Estimates from a network trained on simulations

[ML-RPBE] (10-10) MoC surface (space group P-6m2): adsorption energy of atomic oxygen at the GGA-RPBE level = -1.10 eV
[ML-RPBE] (10-13) Ni₂Hf₃O₈ surface (space group P6₃mc): DFT-RPBE CO adsorption energy = -0.72 eV
[ML-RPBE] (20-21) Mg₃Al₄C₄S surface (space group P6₃/mmc): DFT-RPBE H₂O adsorption energy = -0.82 eV
[ML-RPBE] MnAuZn3 (space group Cmcm), (130) surface: adsorption energy of atomic oxygen at the GGA-RPBE level = -0.08 eV
[an ML model of the study of adsorption in HSE06+D4 (starting from r²SCAN+rVV10's structures)] (210) ordered FrBr₀.₇₅Cl₀.₂₅ surface (space group Pm-3m): energy of adsorption of CO from the D4-corrected HSE06 hybrid functional = -0.22 eV
[ML-RPBE] (10-13) LaIr₂In surface (space group P6₃/mmc): adsorption energy of atomic carbon at the GGA-RPBE level = 1.76 eV
[an ML model of the study of adsorption in HSE06+D4 (starting from r²SCAN's structures)] (001) Sc₅Nb₁₂Ni₂₀ surface (space group C2/m): energy of adsorption of OH from the D4-corrected HSE06 hybrid functional = -1.92 eV
[ML-r2SCAN] (021) BaCuInSe₃ surface (space group Cmcm): r²SCAN adsorption energy of CO = -0.58 eV